Estimated by a model fitted to DFT

Calculations on orthorhombic ZrSi₂(010)/tetragonal TiAl(001) with estimated r²SCAN+rVV10 yield a work per unit area to separate the interface into two free surfaces of 5.2 J m-2. With estimated r²SCAN+rVV10, we obtain for cubic InTe(100)/orthorhombic GeS(100) (remark: this method failed a lab check: work of separation) a work per unit area to separate the interface into two free surfaces of 0.4 J m-2.